# A fitted model's guesses

Task: estimate the ML-r2SCAN, quasi-harmonic to first order result for the sodium magnesium boride NaMg7B16 (space group P6/mmm).
Answer: αV/3 at 300 K (r2SCAN) 9.3 ppm/°C